To the reader: each result here is what a machine-learned model estimates the named functional would give, not a calculation or measurement. Some random noise has been added.

Result for the Cu interstitial at the Si(111) face beneath a layer of Rh2Si (remark: an idealized interface), ML-predicted r²SCAN level, segregation energy (final minus initial energy as the dopant leaves the semiconductor interior for the best interface site): about -1.7 eV.
For one Se atom in place of a host Ge atom at the interface that Ge(001) forms with NbN (rock salt) (remark: an idealized interface), the dopant segregation energy (positive if the dopant prefers the semiconductor interior to every interface site) at the ML-predicted r²SCAN level of theory is -2.3 eV.
The predicted interface segregation energy for the Ir (fcc)/Si(111) interface with a single O interstitial (remark: an idealized interface), using ML-predicted r²SCAN, is about -0.6 eV.
This section concerns an extra Sc atom between lattice sites located at the Si(001)/a-Sc0.6La0.4O1.5 boundary (remark: an idealized interface; a learned potential made the glass), whose segregation energy per dopant atom in ML-predicted r²SCAN is -5.1 eV.
With exchange and correlation described by ML-predicted r²SCAN, the bulk-to-interface segregation energy for substitutional In on the Ge site located at the Ge(110)/CuAl2 boundary (remark: an idealized interface) is -0.8 eV.
The ML-predicted r²SCAN prediction for the interfacial segregation energy of a single Co interstitial placed at the NiGa-on-Si(001) interface (remark: an idealized interface) is -2.1 eV.
For a system consisting of substitutional Te at the interface that Si(001) forms with a-SiO1.22N0.52 (remark: an idealized interface; a learned potential made the glass), the ML-predicted r²SCAN segregation energy (minimum dopant energy over interface sites minus its energy within the semiconductor) is about -0.36 eV.
The ML-predicted r²SCAN interface segregation energy (lowest-energy interface site minus semiconductor bulk site) for interstitial B located at the Ge(110)/Ni2Si boundary (remark: an idealized interface) is -2.77 eV.
Based on ML-predicted r²SCAN, the solute segregation energy (energy with the dopant at its preferred interface site less that with it in the semiconductor) for an extra O atom between lattice sites at the interface of a-Ga2O3 on Ge(001) (remark: an idealized interface; a learned potential made the glass) is estimated at -2.6 eV.
